These calculated values have been blurred a little, so none is exact

o-HfO2 (Pca21), nearest-neighbour pair of the H_i defect and substitutional Al on the Hf site; approximate HSE06; E_C − ε(0/-2) 1.96 eV
alpha-Al2O3 (R-3c), Hf_Al substitutional defect in the first coordination shell of F substituting for O; approximate HSE06; Fermi-level-dependent binding energy at mid-gap -0.66 eV